# A fitted model's guesses for real and hypothetical materials (not calculations)

According to ML-r²SCAN+rVV10 with HSE06 band edges, antimony at the germanium position (SbGe) in Cd1 Ge1 Li2 S1 Se3 in No. 8 (at the defect's most favorable μ limit) (remark: further charges may be stable) has an E_f(q = -1, EF = E_VBM) of 3.0 eV.